Machine-learning estimates, not calculations

ML-r2SCAN+rVV10 predicts that Fd-3m LaNi2(100) on Pa-3 FeS2(100) (remark: this method failed a lab check: work of separation) has an ideal work of separation of 2.5 J m⁻².
ML-r2SCAN+rVV10 gives Bi2Te2Se (0001) [R-3m] with a Bi2Te3 (0001) [R-3m] overlayer an ideal work of separation of 0.3 J m⁻².
ML-r2SCAN+rVV10 predicts that Ni2B (211) [I4/mcm] with a Sn (100) [I41/amd] overlayer has an ideal work of separation of 2.5 J m⁻².
ML-r2SCAN+rVV10 gives Pm-3m TmAu(100) on P4/nmm BaHBr(001) (remark: this method failed a lab check: work of separation) an ideal work of separation of 0.6 J m⁻².
ML-r2SCAN+rVV10 predicts that PtSi (101) [Pnma] with a HoTl (110) [Pm-3m] overlayer has an ideal work of separation of 2.8 J m⁻².
ML-r2SCAN+rVV10 predicts that Sc2Te3 (001) [Fddd] with a Ca3BiN (110) [Pm-3m] overlayer has an ideal work of separation of 0.8 J m⁻².
ML-r2SCAN+rVV10 gives VN (100) [Fm-3m] with a Tl (0001) [P63/mmc] overlayer an ideal work of separation of 0.9 J m⁻².
ML-r2SCAN+rVV10 gives HoRh (111) [Pm-3m] with an Y2C (0001) [R-3m] overlayer an ideal work of separation of 2.6 J m⁻².